Estimated by a model fitted to DFT

According to estimated HSE06, a complex of substitutional Ba on the Hf site and Re substituting for Hf at nearest-neighbour separation in polar orthorhombic HfO2 has a reaction energy gain for Ba_Hf(-2) + Re_Hf(+2) → Ba_Hf–Re_Hf(0) of 1.07 eV.